Properties predicted by machine learning for materials that may not exist:

crystal & symmetry & theory & result \\
\hline
Tl5BrCl4 & R-3m & ML-r2SCAN+SOC & k-linear conduction-band spin-splitting coefficient 0.000 eV Å \\
Sc4Pd3In & R-3m, no. 166 & ML-r²SCAN & V/N 19 Å³ per atom \\
Cu2InAlCdS3 & P1 & ML-r²SCAN & cohesive energy 3.6 eV per atom \\
Pt2TiGa & Pmmn, no. 59 & ML-r²SCAN & T_lum (film thickness 10 nm) 21 % \\